# Output of a DFT surrogate for real and hypothetical materials (not calculations)

With ML-r²SCAN, we obtain for a film of CdV on amorphous Al₂O₃, with 2 O/nm² at the interface (remark: a learned potential made the glass) an unrelaxed W_sep of 1.4 J m⁻².
Calculations on a film of Pd₃Ti on amorphous ZrO₂ with ML-r²SCAN (remark: a learned potential made the glass) yield an unrelaxed W_sep of 2.0 J m⁻².
Calculations on crystalline Mg3Mo on amorphous Al2O3 with 2 O/nm² between them with ML-r²SCAN (remark: a learned potential made the glass) yield an unrelaxed W_sep of 2.6 J m⁻².
With ML-r²SCAN, we obtain for a film of TiY on amorphous ZrO₂ (remark: a learned potential made the glass) an unrelaxed W_sep of 4.6 J m⁻².
With ML-r²SCAN, we obtain for a film of PdGa on amorphous HfO₂ (remark: a learned potential made the glass) an unrelaxed W_sep of 0.9 J m⁻².
Calculations on a film of crystalline NbReN₂ on amorphous Al₂O₃, with 2 O/nm² at the interface with ML-r²SCAN (remark: a learned potential made the glass) yield an unrelaxed W_sep of 2.9 J m⁻².
Calculations on a film of GaV on amorphous Al₂O₃, with 2 O/nm² at the interface with ML-r²SCAN (remark: a learned potential made the glass) yield an unrelaxed W_sep of 1.4 J m⁻².
With ML-r²SCAN, we obtain for a film of Mo₃Ni on amorphous HfO₂ (remark: a learned potential made the glass) an unrelaxed W_sep of 2.6 J m⁻².